Estimates, from a fitted model

ML-estimated coefficient of thermal conductivity [W/mK]
In2SiHgS6: 0.89
Rb6ZrO5 (I4mm): 0.93
YbPPd: 6.0
FeMg3: 15.6
CuCr0.4Sn1.6S4: 1.13
NaAg8AsSe7: 0.223
K2NbAgP2O9: 1.29